intermetallic GdIrCu [Imma] by ML-r2SCAN -> energy of formation -0.57 eV per atom
Sc₄Na₂B₂₄P₂C₅ [P4̄] by ML-r2SCAN -> estimated band gap 0.00 eV
titanium iridium phosphide TiIrP [P6₃mc], (101̄0) surface by ML-r2SCAN -> work function 4.37 eV
Co2Sb3As3 [R-3] by ML-r2SCAN+rVV10 -> hole mass 0.209 m_e
lanthanum silver silicide La₆AgSi₂ [Immm], (110) surface by ML-r2SCAN -> surface energy 0.84 J/m²
tin disulfide(0001) surface [P3̄m1] by ML-r2SCAN -> surface energy 0.05 J/m²
Ti(101̄1)/CrSi₂(101̄0) interface by ML-r2SCAN+rVV10 (remark: this method failed a lab check) -> work of separation 4.72 J/m²
lithium lanthanum copper arsenide LiLaCu₂As₂ [P3̄m1] by ML-r2SCAN+U -> estimated band gap 0.00 eV
Na3Si4Ge4 [I-43m] by ML-r2SCAN -> bulk modulus 54 GPa
amorphous B60In40 oxide by ML-r2SCAN+rVV10 (remark: a learned potential made the glass) -> density 4.39 g/cm³
β-In0.25Ga1.75O3/β-Al0.75In0.5Ga0.75O3 on β-Al0.5Ga1.5O3(010) by an ML model of a dielectric-dependent hybrid + SOC (remark: this method failed a lab check) -> electron barrier from the first layer into the second 0.17 eV
amorphous Zr93Ni7 oxide by ML-r2SCAN+rVV10 (remark: a learned potential made the glass) -> formation energy -3.59 eV/atom
zinc lutetium telluride ZnLu₂Te₄ [Pnma] by ML-r2SCAN -> electronic permittivity by r2SCAN 8.0
MgF₂(101)/AgScO₂(112̄0) interface, coincidence cell 2 by ML-r2SCAN+rVV10 (remark: this method failed a lab check) -> work of separation 0.87 J/m²
W₂Ti₃Si₄C₃(202̄3) surface [P6̄m2] by ML-r2SCAN -> surface energy 2.09 J/m²
intermetallic Y₃Ag₂In₉ [P3̄1m] by ML-r2SCAN -> plasma frequency 3.76 eV